Estimates for ideal, clean interfaces

* Pm-3m TmAu (110)/Pnma Co2Si (101) interface: ML-estimated r2SCAN+rVV10 work per unit area to separate the interface into two free surfaces 3.38 J m⁻²
* P213 PdGa(100) on Cmcm FeAl6(111): ML-estimated r2SCAN+rVV10 work per unit area to separate the interface into two free surfaces 2.66 J m⁻²